an ML model of a dielectric-dependent hybrid + spin-orbit coupling gives the strontium zirconate/potassium niobate heterojunction on a (001) Ba0.5Pb0.5TiO3 substrate (remark: this method failed a lab check) a valence-band edge of SrZrO3 above that of KNbO3 of -0.43 eV.
ML-DFT-r2SCAN gives a (111)-oriented surface of ZnNi in I4_1/amd, tetragonal a WF of 4.50 eV.